CaBeBi<sub>2</sub>B<sub>2</sub>F<sub>16</sub> (P4<sub>2</sub>/mnm, #136); ML-DFT-r2SCAN; ion-clamped dielectric constant 2.21
TaIr on top of H-terminated diamond (111); ML-DFT-r2SCAN; interface energy 1.64 J/m^2
YGa<sub>3</sub>N<sub>4</sub> (P-62m, #189); ML-DFT-HSE06; estimated E<sub>g</sub> 2.16 eV
Ba5Ga2Se8 (Cmce); ML-r2SCAN+rVV10; κ<sub>L</sub> (avg., isotopically pure, 300 K, r2SCAN-BTE) 0.72 W/(m K)
YRh<sub>2</sub> on top of AlGaN<sub>2</sub> (10-10); ML-r2SCAN with HSE06 band edges (remark: this method failed a lab check); Schottky barrier Φ<sub>n</sub> 2.34 eV
ML MoSe<sub>2</sub> on a PdTe<sub>2</sub> electrode; ML-r2SCAN+rVV10; unrelaxed work of adhesion 0.29 J/m^2
BaFe<sub>3</sub>O<sub>6</sub>(130) (Cmcm, #63); an ML model of the study of adsorption in HSE06 (starting from r2SCAN's structures); HSE06 adsorption energy of H<sub>2</sub>O -0.79 eV
ScTc<sub>2</sub>Pd(100) (Fm-3m, #225); ML-DFT-PBEsol; surface energy γ 2.01 J/m^2